Crystal & Space group & Functional & v$_F$,rms [×10⁵ m/s] \\
\hline
tetragonal La$_2$Ag$_3$Zn$_4$In & P$\bar{4}$m2, No. 115 & ML-r2SCAN & 4.67 \\